{"compound": "SiGe(110) covered by PtGe2", "method": "ML-r2SCAN with HSE06 band edges", "remark": "this method failed a lab check", "electron injection barrier [eV]": 0.88}
{"compound": "4H-SiC(000-1) covered by TiCu", "method": "ML-r2SCAN with HSE06 band edges", "remark": "this method failed a lab check", "electron injection barrier [eV]": 1.04}
{"compound": "In2AsP(001) covered by IrSn2", "method": "ML-r2SCAN with HSE06 band edges", "remark": "this method failed a lab check", "electron injection barrier [eV]": 0.03}
{"compound": "Si(001) covered by Cu2Sb", "method": "ML-r2SCAN with HSE06 band edges", "remark": "this method failed a lab check", "electron injection barrier [eV]": 0.47}
{"compound": "Si(001) covered by HfB2, with interfacial P", "method": "ML-r2SCAN with HSE06 band edges", "remark": "this method failed a lab check", "electron injection barrier [eV]": 0.34}
{"compound": "diamond(110) covered by LaRu2", "method": "ML-r2SCAN with HSE06 band edges", "remark": "this method failed a lab check", "electron injection barrier [eV]": 4.07}
{"compound": "NbS on O-terminated diamond(001)", "method": "ML-r2SCAN with HSE06 band edges", "remark": "this method failed a lab check", "electron injection barrier [eV]": 2.90}
{"compound": "GaN(000-1) covered by TiFe", "method": "ML-r2SCAN with HSE06 band edges", "remark": "this method failed a lab check", "electron injection barrier [eV]": 0.75}
{"compound": "α-Ga2O3(11-20) covered by Pt3In", "method": "ML-r2SCAN with HSE06 band edges", "remark": "this method failed a lab check", "electron injection barrier [eV]": 1.08}
{"compound": "β-Ga2O3(010) covered by MoRh3", "method": "ML-r2SCAN with HSE06 band edges", "remark": "this method failed a lab check", "electron injection barrier [eV]": 0.80}
{"compound": "AlGaN2(10-10) covered by CuAl", "method": "ML-r2SCAN with HSE06 band edges", "remark": "this method failed a lab check", "electron injection barrier [eV]": 1.77}
{"compound": "CdS(0001) covered by Mg2Cu", "method": "ML-r2SCAN with HSE06 band edges", "remark": "this method failed a lab check", "electron injection barrier [eV]": -0.25}